# ML estimates (not simulated directly)

Formula	Space group	Theory	Remark	Estimated band gap [eV]
KNaMoF6	P-31c	ML-hybrid DFT (HSE06)	-	2.38
ordered In₂.₅Ga₁.₅AuSe₃.₅S₁.₅	Cmme	ML-hybrid DFT (HSE06)	-	1.39
RbSe₈Y₅	C2/m	ML-G0W0 with spin-orbit coupling	-	3.02
Cs₉I₆Sb₈Ta	P4	ML-DD-r2SCANH with spin-orbit coupling	-	2.52
HgCdCl2	R-3m	ML-hybrid DFT (HSE06)	-	2.40
AlSe₈Ti₄	R3̄m	ML-hybrid DFT (HSE06)	-	0.00
neodymium oxytungstate	C2/c	ML-DD-RSH-CAM with spin-orbit coupling	4f levels left out	5.44
ThOSe	Pnma	ML-hybrid DFT (HSE06)	-	2.12
AgB₁₂H₁₄N₃O₃S	Pc	ML-hybrid DFT (HSE06)	-	4.41
As₂Pr₄Se₃	P3̄m1	ML-HSE06+D3	4f levels left out	0.89
YAGG (Al₂Ga₃O₁₂Y₃)	-	ML-hybrid DFT (HSE06)	-	5.82
K₃Pb₃Rb₃S₁₁Sr₂	P1̄	ML-GW (G0W0 from r2SCAN)	-	3.11
Ag₂Bi₄O₇	Cc	ML-hybrid DFT (HSE06)	-	2.83
ordered HgCaTe₁.₉₃₇₅Se₀.₀₆₂₅	C2	ML-HSEsol	-	1.55
GeHfO₆Si	C2/c	ML-DD-RSH-CAM with spin-orbit coupling	-	7.33
S₂ScTl	P6₃/mmc	ML-DD-r2SCANH with spin-orbit coupling	-	1.54
Ca₃O₁₆Sc₈Y	Pm	ML-hybrid DFT (HSE06)	-	0.05
Sc₅Te₆Y	C2/m	ML-hybrid DFT (HSE06)	-	0.00
calcium gallogermanate	P321	ML-hybrid DFT (HSE06)	-	5.10
NSe₂SiW	Pca2₁	ML-DD-r2SCANH with spin-orbit coupling	-	1.55
Al₄Ga₂PdY	P4/mmm	ML-hybrid DFT (HSE06)	-	0.00
double perovskite Ba₂O₆ReY	-	ML-hybrid DFT (HSE06)	-	0.60
AlGe₃N₅	Cmc2₁	ML-hybrid DFT (HSE06)	-	3.28
Be₃Ge₅Mg₂O₁₅	P6₃cm	ML-GW (G0W0 from r2SCAN)	-	6.13
Ba₃BiS₆Zr	R3̄c	ML-hybrid DFT (HSE06)	-	0.00
Ba₅O₁₁Si₃	Pm	ML-hybrid DFT (HSE06)	-	6.04
CeK₂Sb₂Se₆	C2/m	ML-hybrid DFT (HSE06)	-	1.28
CCaO₃Y₃	Pm3̄m	ML-hybrid DFT (HSE06)	-	0.00
Ir₂Li₂S₇Tl₄	P2₁	ML-DD-r2SCANH with spin-orbit coupling	-	1.26
Ti3VN4	Cmmm	ML-hybrid DFT (HSE06)	-	0.00
Pb2Sn5O14	P42/mnm	ML-hybrid DFT (HSE06)	-	1.86
ordered Hg₀.₄Zn₀.₆O	C2	ML-hybrid DFT (HSE06)	-	1.88